Values estimated by a neural network for possibly hypothetical materials:

[ML-r²SCAN+rVV10] In6Ga6Ni3Se12S8 in P1, triclinic: enthalpy of formation = -0.6 eV atom⁻¹
[ML-DFT (r2SCAN)] HfVAl(010) in Imma, orthorhombic: γ_surf = 2.1 J/m²